Machine-learning estimates, not calculations

Compound & Case & Method & Result \\
\hline
corundum (Al2O3) & vacancy on the O sublattice as a nearest neighbour of one Ba atom in place of a host Al atom & surrogate HSE06 & fixed-charge binding energy (q = 0) 2.75 eV \\
monoclinic ZrO2 & interstitial O directly beside K on the Zr sublattice & ML-HSE06 & energy released by the reaction K_Zr(-1) + O_i(0) → K_Zr–O_i(-1) 1.42 eV \\